* Ba3CoV2O9 (space group No. 164): ML-r²SCAN+U bulk elastic modulus 143 GPa
* Ba8Pd3Cu(10-14) (space group No. 166): ML-RPBE OH adsorption energy (RPBE) -1.8 eV
* CoIn3P2Se2 (space group P-4m2), (001) surface: ML-DFT-r2SCAN ionisation energy 5.4 eV
* Y3Pt4Sn7(100) (space group No. 12): ML-DFT-r2SCAN electron work function 4.0 eV